# Surrogate-model predictions (not calculations)

Compound & Space group & Case & Functional & Result \\
\hline
HfSi on GaN(10-10) & - & - & ML-r²SCAN & interface energy 0.95 J m-2 \\
Sc6Sn2O & Fm-3m & (110) surface & ML-r²SCAN & E$_{surf}$ 1.26 J m-2 \\